ML estimates for possibly hypothetical materials:

We ran ML-rev-vdW-DF2 on PmAlO3 (space group I4/mcm) (remark: 4f levels left out) and found that its estimated E_g is 3.65 eV.

When LiPr₂Zn₁₆ (space group R3m) is calculated with ML-DFT-r2SCAN, the plasma energy is 3.82 eV.

When glassy Si₀.₆₂Zn₀.₃₂Zr₀.₀₆O₁.₆₈ is calculated with ML-r2SCAN+rVV10 (remark: a learned potential made the glass), the density (d) is 3.16 g/cm^3.

We ran ML-DFT-r2SCAN on amorphous Y52Si39Al9 oxynitride with 37% N (remark: a learned potential made the glass) and found that its formation energy per atom (ΔE_f) is -2.67 eV/atom.

When the amorphous Sc₀.₈Al₀.₂O₁.₅/Si insulator-semiconductor interface is calculated with ML-r2SCAN with hybrid band edges (remark: a learned potential made the glass; this method failed a lab check), the CBO (insulator minus the semiconductor) is 1.66 eV.

We ran ML-r2SCAN+rVV10 with HSE06 band edges on the monoclinic La₂SiO₅(100)/rhombohedral MgAl₂Se₄(0001) interface and found that its valence-band offset (film minus the substrate) is -0.86 eV.

When a fcc Cu(110)/tetragonal CaMoO₄(001) stack is calculated with ML-r2SCAN+rVV10 with HSE06 band edges (remark: this method failed a lab check), the φ_Bn is 0.40 eV.

When glassy La₀.₆₂Ba₀.₃₂Y₀.₀₆O₁.₃₄ is calculated with ML-r2SCAN+rVV10 (remark: a learned potential made the glass), the formation energy per atom (E_form) is -3.41 eV/atom.

When Ca₃Y₂Ag₃RhF₁₈ (space group P1) is calculated with ML-PBE0, the estimated E_g is 4.76 eV.

When amorphous La49Ti43Ir8 oxynitride with 23% N is calculated with ML-DFT-r2SCAN (remark: a learned potential made the glass), the static relative permittivity is 25.7.

When VPt₂/InGaP₂(110) is calculated with ML-r2SCAN with HSE06 band edges (remark: this method failed a lab check), the φ_Bn is 0.85 eV.

When InSiAg₂SnRhS₈ (space group I4̄) is calculated with ML-DFT-HSE06, the estimated E_g is 2.07 eV.

When Fr2NbAtBr5 (space group I4mm) is calculated with ML-r2SCAN+rVV10, the estimated E_g is 0.33 eV.

We ran ML-r2SCAN+rVV10 on C18H13Cl2N3OS (space group P-1) and found that its electron effective mass is 7.3 m_e.

We ran ML-r2SCAN+U on SrCaMnWO₆ (331) (space group F4̄3m) and found that its surface energy is 1.01 J m-2.

We ran ML-DFT-r2SCAN on K₄Bi₂Te (101) (space group I4/mmm) and found that its oxygen adsorption energy calculated with the r²SCAN functional is 0.05 eV.

When the hexagonal Tc(101̄0)/tetragonal InGaP₂(100) [zincblende (110)] interface is calculated with ML-r2SCAN+rVV10 (remark: this method failed a lab check), the ideal work of separation (W_sep) is 2.97 J m-2.

When Li₂PdPtIn (space group R3m) is calculated with ML-DFT-r2SCAN, the shear elastic modulus is 25.6 GPa.

When glassy In₃₀Si₁₃Te₅₇ is calculated with ML-r2SCAN+rVV10 (remark: a learned potential made the glass), the formation energy per atom (E_form) is -0.19 eV/atom.

We ran an ML model of the study of a defect (r2SCAN, against HSE06's band edges) on the point defect Cuᵢ in YGaO₃ (space group Pnma) (remark: further charges may be stable) and found that its defect formation enthalpy at mid-gap E_F under the growth conditions most favourable to the defect is 4.37 eV.

When the (201) surface of W2CoNi6 (space group C2/m) is calculated with an ML model of the study of adsorption in HSE06 (starting from r2SCAN's structures), the H adsorption energy (HSE06) is -0.94 eV.

When HfSi₂/GaN(101̄0) is calculated with ML-r2SCAN with HSE06 band edges (remark: this method failed a lab check), the φ_Bn is 0.61 eV.

When BaNb₄V₃O₁₂ (space group C2) is calculated with ML-r2SCAN+U, the electron effective mass is 5.6 m_e.

When Nb(110) in contact with KBr(001) (rock salt structure) is calculated with ML-r2SCAN+rVV10 with HSE06 band edges, the φ_Bn is 1.35 eV.